Q: What does ML-r2SCAN shifted to the HSE06 gap give for Na<sub>2</sub>SrCr<sub>2</sub>O<sub>8</sub> (R-3m, No. 166)?
A: The refractive index at 589 nm (across c) is 2.06.

Q: What does ML-r2SCAN shifted to the HSE06 gap give for LiSr2NTe (P4/mmm)?
A: The refractive index at 589 nm (across c) is 2.65.

Task: estimate the ML-r2SCAN+rVV10 shifted to the HSE06 gap result for K<sub>2</sub>CaBr<sub>2</sub>Cl<sub>2</sub> (I4/mmm, No. 139).
Answer: refractive index at 589 nm (across c) 1.66

Q: What does ML-r2SCAN shifted to the HSE06 gap give for FrLi(NH<sub>2</sub>)<sub>2</sub> (P6<sub>2</sub>22, No. 180)?
A: The refractive index at 589 nm (across c) is 1.73.

Task: estimate the ML-r2SCAN+U shifted to the HSE06 gap result for NiMnAc<sub>2</sub>O<sub>6</sub> (R3, No. 146).
Answer: refractive index at 589 nm (across c) 2.57

Task: estimate the ML-r2SCAN shifted to the HSE06 gap result for BaCa<sub>2</sub>Ga<sub>2</sub>O<sub>6</sub> (I4mm, No. 107).
Answer: refractive index at 589 nm (across c) 1.92

Q: What does ML-r2SCAN+U shifted to the HSE06 gap give for ZnCu<sub>2</sub>InO<sub>6</sub> (R3, No. 146)?
A: The refractive index at 589 nm (across c) is 3.85.

Q: What does ML-r2SCAN shifted to the HSE06 gap + spin-orbit coupling give for Ca4BiS2I (I4/mmm)?
A: The refractive index at 589 nm (across c) is 2.80.

Task: estimate the ML-r2SCAN shifted to the HSE06 gap result for Ba<sub>2</sub>PbThO<sub>6</sub> (R-3, No. 148).
Answer: refractive index at 589 nm (across c) 2.10

Task: estimate the ML-r2SCAN shifted to the HSE06 gap result for Sr<sub>10</sub>Cu<sub>5</sub>S<sub>4</sub>MoO<sub>30</sub> (I4/m, No. 87).
Answer: refractive index at 589 nm (across c) 2.06

Task: estimate the ML-r2SCAN shifted to the HSE06 gap + spin-orbit coupling result for Ag3AlSe3 (R3c).
Answer: refractive index at 589 nm (across c) 2.96

Q: What does ML-r2SCAN+U shifted to the HSE06 gap give for SrPbCoF<sub>6</sub> (P-31c, No. 163)?
A: The refractive index at 589 nm (across c) is 1.59.

Q: What does ML-r2SCAN shifted to the HSE06 gap give for TiPdO<sub>4</sub> (I4<sub>1</sub>md, No. 109)?
A: The refractive index at 589 nm (across c) is 3.19.

Task: estimate the ML-r2SCAN shifted to the HSE06 gap result for NaLaMo<sub>2</sub>O<sub>8</sub> (I-4, No. 82).
Answer: refractive index at 589 nm (across c) 2.12

Q: What does ML-r2SCAN+rVV10 shifted to the HSE06 gap give for K<sub>3</sub>Ba<sub>3</sub>PaS<sub>8</sub> (R-3m, No. 166)?
A: The refractive index at 589 nm (across c) is 2.16.

Q: What does ML-r2SCAN+U shifted to the HSE06 gap give for Ta<sub>10</sub>Mn<sub>12</sub>Ni<sub>8</sub>O<sub>45</sub> (P3m1, No. 156)?
A: The refractive index at 589 nm (across c) is 2.18.